S3SnSr [Pnma] / ML-HSE06 with spin-orbit coupling where it matters, over all directions / m_e* 0.62 m_0
body-centered cubic zinc, isolated Sb solute atom / ML-r2SCAN / solution enthalpy referenced to the pure solute element 1.03 eV
ordered K1.5Rb1.5TeWF [P-1] / ML-r²SCAN+rVV10 / G-modulus 8.8 GPa
CuTh(VO4)2 [P21/m] / ML-HSE06 / predicted E_gap 3.81 eV
MgO [Fm-3m], (110) surface / ML-RPBE / H adsorption energy (RPBE) 0.71 eV
sodium ditungstate [Pnma], (100) facet / ML-r2SCAN / ionization potential (IP) 6.54 eV
Ca3Tl3In6Te11Br5 [Cm] / ML-r²SCAN+rVV10 / predicted E_gap 1.58 eV
La2NbSn3Tb4W2 [P4/mmm], (111) facet / ML-r2SCAN / surface energy 1.23 J/m^2
CsO3Sb [Fd-3m] / ML-GW (G0W0@r²SCAN) / predicted E_gap 3.19 eV
face-centered cubic palladium, isolated Mg solute atom / ML-r2SCAN / solution enthalpy referenced to the pure solute element -2.21 eV
Ir (111) on a berlinite-type AlPO4 (10−12) substrate / ML-r²SCAN+rVV10 with HSE06 band edges / φ_Bn 3.35 eV
GaPt2 [Pnma], (001) facet / ML-r2SCAN / workfunction 4.93 eV
In5Nb24Sb5 [F-43m] / ML-r2SCAN / formation enthalpy -0.20 eV per atom
boron disulfide [P-3m1], B_S–S_B double antisite, charge: 0 / ML-r²SCAN+rVV10 / ΔE for site exchange of a nearby atom pair 3.38 eV
Zr3Ru4Ga [R-3m], (0001) surface / ML-r2SCAN / E_ad of H using r²SCAN -0.82 eV
AuDy2Ir [Fm-3m] / ML-r2SCAN / resistivity ρ at 300 K 14.2 μΩ cm